Estimates, from a fitted model

Columns: ML-estimated thermal conductivity [W/m·K]; ML-estimated highest zone-centre phonon frequency [cm-1]
AgGa₅S₈ (silver gallium sulfide), 1.92, 404
Cd0.95Hg0.05Se, 3.32, 194
Ba₀.₉₅Ca₀.₀₅Cu₂As₂ (barium calcium copper arsenide), 10.4, 201
ScFeSb, 6.6, 266
rubidium orthoarsenate, 1.26, 813
Zr₀.₇₁Ti₀.₂₉CoSb (zirconium titanium cobalt antimonide), 12.0, 270
Ti₀.₅Zr₄.₅Sn₃ intermetallic, 6.3, 273
Gd3YO6 (Cmc21), 3.87, 606
MgTi₀.₀₃Si₀.₉₇N₂Yb₀.₀₂O₀.₀₃, 16.8, 1000
LaSi₂HO₆ (No. 2), 2.44, 1766
Zr₆LiAs₂ (zirconium lithium arsenide), 10.5, 364
Pb₂WS₅ (lead tungsten sulfide) (No. 9), 0.82, 472
Sc₅Al₂Sb₆ (scandium aluminum antimonide), 11.7, 305
AsIS₃BrNF₆, 0.77, 1212
CuCr₁.₆Sn₀.₄S₄ (copper chromium tin sulfide), 1.68, 387
PdSe₃ (palladium selenide), 3.76, 254